Machine-learning estimates for real and hypothetical materials (not first-principles results)

With ML-r²SCAN+rVV10, we obtain for Ba2HfSe4 (space group C2/m) a mean lattice thermal conductivity with one isotope of each element at 300 K by the Boltzmann equation in r2SCAN of 1.15 W/(m K).

With ML-r2SCAN, we obtain for Li2MgSi (space group F-43m) (temperature: 300) a mean lattice thermal conductivity with one isotope of each element at 300 K by the Boltzmann equation in r2SCAN of 4.0 W/(m K).

Calculations on chalcopyrite BeSnN2 with ML-r2SCAN yield a mean lattice thermal conductivity with one isotope of each element at 300 K by the Boltzmann equation in r2SCAN of 30.7 W/(m K).

With ML-r2SCAN, we obtain for MgTiGe3O9 (space group Cm) (at 300 K) an isotopically pure lattice thermal conductivity of 12.3 W/(m K).

Calculations on Sr2Sc2O5 (space group Pmma) (temperature: 300 K) with ML-r2SCAN yield an isotopically pure lattice thermal conductivity of 4.3 W/(m K).

With ML-r2SCAN, we obtain for Cs7K2BiP8 (space group P-1) (temperature: 300 K) an isotopically pure lattice thermal conductivity of 0.292 W/(m K).

With ML-r2SCAN, we obtain for RbLa2PO6 (space group C2/m) (at 300 K) an isotopically pure lattice thermal conductivity of 3.05 W/(m K).

With ML-r2SCAN, we obtain for Sm3CuGeS7 (space group P6_3) (temperature: 300 K) an isotopically pure lattice thermal conductivity of 2.44 W/(m K).

With ML-r2SCAN, we obtain for BaHf3Cd2N6 (space group R32) (temperature: 300 K) an isotopically pure lattice thermal conductivity of 4.2 W/(m K).

With ML-r²SCAN+rVV10, we obtain for In10BAs3P8 (space group P-42_1m) (temperature: 300 K) an isotopically pure lattice thermal conductivity of 18.1 W/(m K).

Calculations on CdAl2S4 (space group I-4) (temperature: 300) with ML-r2SCAN yield a mean lattice thermal conductivity with one isotope of each element at 300 K by the Boltzmann equation in r2SCAN of 7.2 W/(m K).

Calculations on TlSe2O5F (space group C222_1) (temperature: 300 K) with ML-r2SCAN yield an isotopically pure lattice thermal conductivity of 0.65 W/(m K).

Calculations on Li2ZrO3 (space group Cm) with ML-r2SCAN yield a mean lattice thermal conductivity with one isotope of each element at 300 K by the Boltzmann equation in r2SCAN of 3.3 W/(m K).

With ML-r²SCAN+U, we obtain for SeNb2O6 (space group P-31m) (at 300 K) an isotopically pure lattice thermal conductivity of 2.96 W/(m K).

With ML-r2SCAN, we obtain for Zr2Ni2InAs (space group I-42d) (temperature: 300 K) an isotopically pure lattice thermal conductivity of 12.9 W/(m K).

Calculations on Ca7YGe4B3O25 (space group P-1) with ML-r2SCAN yield a mean lattice thermal conductivity with one isotope of each element at 300 K by the Boltzmann equation in r2SCAN of 2.31 W/(m K).

Calculations on CoTe2O6F2 (space group P-3) (temperature: 300 K) with ML-r²SCAN+U+rVV10 yield an isotopically pure lattice thermal conductivity of 5.0 W/(m K).

With ML-r2SCAN, we obtain for Mg7ZnSiGe7As12P4 (space group P21/m) a mean lattice thermal conductivity with one isotope of each element at 300 K by the Boltzmann equation in r2SCAN of 7.0 W/(m K).

Calculations on Na2ZnSiTe2N2 (space group C2) with ML-r²SCAN+rVV10 yield a mean lattice thermal conductivity with one isotope of each element at 300 K by the Boltzmann equation in r2SCAN of 1.82 W/(m K).

With ML-r²SCAN+U, we obtain for Sr3TcHf2O9 (space group P-3m1) (at 300 K) an isotopically pure lattice thermal conductivity of 4.3 W/(m K).

Calculations on ZrW6Se2Te6 (space group R-3) (temperature: 300) with ML-r2SCAN yield a mean lattice thermal conductivity with one isotope of each element at 300 K by the Boltzmann equation in r2SCAN of 2.84 W/(m K).

Calculations on KLi3Ca2Si2S8 (space group P2) (temperature: 300) with ML-r2SCAN yield a mean lattice thermal conductivity with one isotope of each element at 300 K by the Boltzmann equation in r2SCAN of 1.12 W/(m K).

With ML-r2SCAN, we obtain for Tl5B5Te9S6 (space group P1) (at 300 K) an isotopically pure lattice thermal conductivity of 0.289 W/(m K).

With ML-r²SCAN+rVV10, we obtain for Ba4SrCaBi4 (space group Cmc2_1) (temperature: 300) a mean lattice thermal conductivity with one isotope of each element at 300 K by the Boltzmann equation in r2SCAN of 0.63 W/(m K).